Rough figures, taken from calculations and perturbed at random

- diamond cubic Si [Fd-3m], Te on Si's site next to Te on Si's site: approximate DFT-HSE06 association energy (Te_Si• + Te_Si• → (Te_Si–Te_Si)••, isolated defects minus complex) 1.29 eV
- alpha-Al2O3 [R-3c, no. 167], Ga-for-Al substitution complexed with interstitial O: approximate DFT-HSE06 association energy (Ga_Al× + O_i× → (Ga_Al–O_i)×, isolated defects minus complex) 0.02 eV
- HfO2 [Pca21, no. 29], La-for-Hf substitution complexed with a Si-for-Hf substitution: approximate DFT-HSE06 (remark: the host may rearrange around La_Hf–Si_Hf(+2); the host may rearrange around La_Hf(+1)) association energy (La_Hf• + Si_Hf• → (La_Hf–Si_Hf)••, isolated defects minus complex) 0.14 eV
- wurtzite GaN [P63mc, no. 186], Be-for-Ga substitution complexed with a Mn-for-Ga substitution: approximate DFT-HSE06 association energy (neutral defects, isolated defects minus complex) 1.65 eV
- HfZrO4 [Pc, no. 7], Al-for-Zr substitution complexed with a Ga-for-Hf substitution, an ordered alloy: approximate DFT-HSE06 association energy (Al_Zr′ + Ga_Hf′ → (Al_Zr–Ga_Hf)′′, isolated defects minus complex) -0.02 eV
- 4H-SiC, Be-for-Si substitution complexed with a vanadium-for-Si substitution: approximate DFT-HSE06 association energy (E_F at midgap, isolated defects minus complex) 0.69 eV
- zinc blende GaAs, N-for-As substitution complexed with a Ga vacancy: approximate DFT-HSE06 (remark: v_Ga can rearrange into a lower defect) association energy (N_As× + V_Ga′′′ → (N_As–V_Ga)′′′, isolated defects minus complex) -0.26 eV
- m-ZrO2, La-for-Zr substitution complexed with a Ta-for-Zr substitution: approximate DFT-HSE06 association energy (neutral defects, isolated defects minus complex) 4.15 eV